{"formula": "a-ZrO2–largely disordered ZrTi interface", "xc": "ML-r²SCAN", "remark": "a learned potential made the glass", "work per unit area to separate the interface without relaxation [J/m2]": 4.7}